# Predictions of a model fitted to DFT for real and hypothetical materials (not calculations)

CaLa2PdPt2Sn3 in Amm2 by ML-DFT-r2SCAN -> elastic constant C33 147 GPa
Nb2ZnRh9 in P4/mmm by ML-DFT-r2SCAN -> ε2^inter(5 eV) 7.33
intermetallic Sc3Mo2IrMg3 in No. 189 by ML-DFT-r2SCAN -> √⟨v_F²⟩ 3.00 ×10⁵ m/s
TiCu6Zn5 in Cmmm by ML-DFT-r2SCAN -> atomic volume 12.7 Å^3/atom